Estimated by a model fitted to DFT

monoclinic HfO2, Ni substituting for Hf immediately neighbouring substitutional Lu on the Hf site
functional: ML-estimated HSE06
remark: shallow levels aren't counted
ε(-2/-3) − E_V: 1.97 eV

wurtzite AlN, Li_Al substitutional defect and one As atom in place of a host N atom side by side
functional: ML-HSE06
remark: shallow levels aren't counted
+4/+3 level, VBM-referenced: 0.69 eV

monoclinic ZrO2 [P21/c], Te_O substitution beside Nb on the Zr site
functional: ML-predicted HSE06
remark: shallow levels aren't counted
ε(-1/-2) − E_V: 5.14 eV

theta-Al2O3, Be_Al-K_Al complex
functional: ML-predicted HSE06
remark: shallow levels aren't counted
energy of the +1/0 transition above the valence band top: 0.76 eV

quartz-type GeO2, I at a site normally held by O directly beside H at an interstitial site
functional: ML-HSE06
remark: shallow levels aren't counted
+3/+2 level relative to the VBM: 0.08 eV

α-GaN, B atom occupying a Ga site paired with a Mn interstitial
functional: surrogate HSE06
remark: shallow levels aren't counted
thermodynamic +2/+1 level above the valence band: 1.51 eV

hexagonal La2O3 [P-3m1], complex of substitutional C on the O site and one N atom in place of a host O atom at nearest-neighbour separation
functional: surrogate HSE06
remark: shallow levels aren't counted
+1/-1 ionization level above the VBM: 3.55 eV

4H-SiC, Ca on Si's site next to interstitial O
functional: estimated HSE06
remark: shallow levels aren't counted
E(-1/-2) − E_VBM: 2.02 eV

zinc-blende BAs, nearest-neighbor pair of a K atom at an interstitial site and an extra, interstitial Co atom
functional: surrogate HSE06
remark: shallow levels aren't counted
+2/+1 level, VBM-referenced: 1.07 eV

diamond cubic Si [Fd-3m], Cu_i-Fe_i complex
functional: surrogate HSE06
remark: shallow levels aren't counted
+2/+1 level relative to the VBM: 0.29 eV

β-Ga2O3, nearest-neighbor pair of niobium substituting for gallium and chlorine substituting for oxygen
functional: estimated HSE06
remark: shallow levels aren't counted
transition level above valence band (+2/+1): 3.01 eV

hexagonal BN, nearest-neighbor pair of substitutional Li on the B sublattice and Li on the B site
functional: ML-estimated HSE06
remark: shallow levels aren't counted
ε(+1/0) referenced to the valence band edge: 0.75 eV

bixbyite In2O3, complex of carbon substituting for oxygen and a chromium atom at an interstitial site
functional: ML-HSE06
remark: shallow levels aren't counted
location of ε(+2/0) above the valence band edge: 2.39 eV

alpha-quartz SiO2 [P3221], complex of a Hf_Si substitution and a P_O substitution
functional: ML-estimated HSE06
remark: shallow levels aren't counted
transition level above valence band (0/-1): 4.04 eV

sinoite (Si2N2O), extra, interstitial K atom beside substitutional As on the O sublattice
functional: surrogate HSE06
remark: shallow levels aren't counted
thermodynamic charge transition level (+1/0) from the valence band: 1.87 eV

HfZrO4 [Pc], La on the Hf sublattice next to a vacancy left by a missing Zr atom, an ordered alloy
functional: estimated HSE06
remark: shallow levels aren't counted
transition level for -1/-2 relative to the VBM: 1.87 eV

bulk 2H-WSe2, Ge substituting for W adjacent to one Mn atom in place of a host W atom
functional: ML-predicted HSE06
remark: shallow levels aren't counted
location of ε(0/-1) above the valence band edge: 0.41 eV

periclase (MgO), C_O-V_Mg pair
functional: estimated HSE06
remark: shallow levels aren't counted
-1/-2 charge-state transition energy above the VBM: 3.76 eV

zinc-blende ZnTe, complex of Ca on the Zn site and interstitial Te
functional: estimated HSE06
remark: shallow levels aren't counted
+2/+1 level relative to the VBM: 0.14 eV

zircon (ZrSiO4), single Zn atom replacing Zr and the Mn interstitial side by side
functional: ML-HSE06
remark: shallow levels aren't counted
ε(+1/0) − E_V: 2.62 eV

HfSiO4 [I41/amd], C-on-O substitution paired with Fe occupying one Hf site at nearest-neighbour distance
functional: ML-predicted HSE06
remark: shallow levels aren't counted
position of the -1/-2 level above the VBM: 4.21 eV

wurtzite ZnO [P63mc], Sn on Zn's site next to Ta on Zn's site
functional: surrogate HSE06
remark: shallow levels aren't counted
transition level above valence band (+5/+3): 1.17 eV

rhombohedral LaAlO3, Al_O-Nb_La pair
functional: surrogate HSE06
remark: shallow levels aren't counted
transition level above valence band (+7/+5): 2.06 eV

zinc-blende CdTe, Zr_Cd-K_i pair
functional: ML-HSE06
remark: shallow levels aren't counted
ε(+3/+1) − E_V: 1.08 eV